Properties predicted by machine learning for real and hypothetical materials (not simulated directly):

Formula; Space group; Method; Daylight through a 10 nm film [%]
La4Zn16Ga5Cu2; P4mm; ML-r2SCAN meta-GGA; 17.5
Ca2RhN2; I4/mmm; ML-r2SCAN meta-GGA; 41.5
Y3In5CuPt2W; P-4m2, tetragonal; ML-r2SCAN meta-GGA; 25.3
Ga3Fe8Co16; C2/m, monoclinic; ML-r2SCAN meta-GGA; 23.0
InSn2Te4As9; P4/mcc, tetragonal; ML-r2SCAN meta-GGA; 13.9
RhGeSe3; P21/m, monoclinic; ML-r2SCAN+rVV10; 25.1
Ta2NbRh; Ama2, orthorhombic; ML-r2SCAN meta-GGA; 10.2
Zr2Zn11SiOsPt; Pnma, orthorhombic; ML-r2SCAN meta-GGA; 21.1
Zr6ZnSb; Amm2, orthorhombic; ML-r2SCAN meta-GGA; 22.0
SrAu12; I4/mmm, tetragonal; ML-r2SCAN meta-GGA; 42.9
YSc2Al9; P4/mmm; ML-r2SCAN meta-GGA; 11.3
Y12Ni6Au; Im-3, cubic; ML-r2SCAN meta-GGA; 25.1
Y8NiRh2; C2/m, monoclinic; ML-r2SCAN meta-GGA; 30.3
Th2Pd3Au21; I4/mmm, tetragonal; ML-r2SCAN meta-GGA; 31.3
BaAl10Au2; Fmmm, orthorhombic; ML-r2SCAN meta-GGA; 13.2
Y3TaBi3Au33; P63/mmc, hexagonal; ML-r2SCAN meta-GGA; 28.5